At the ML-r2SCAN level, Zn$_2$SnTa$_2$O$_8$ (space group C2/c) shows a ΔH$_f$ of -2.37 eV atom⁻¹.

According to ML-r2SCAN, ordered In$_{0.875}$Al$_{0.125}$As (space group F$\bar{4}$3m) has a ΔH$_f$ of -0.40 eV atom⁻¹.

At the ML-r2SCAN+rVV10 level, Ca$_3$Mn$_2$Al$_2$I$_{16}$ (space group R$\bar{3}$m) shows a ΔH$_f$ of -1.16 eV atom⁻¹.

At the ML-r2SCAN+rVV10 level, Y$_2$TiSnO$_6$ (space group P2$_1$) shows a ΔH$_f$ of -3.24 eV atom⁻¹.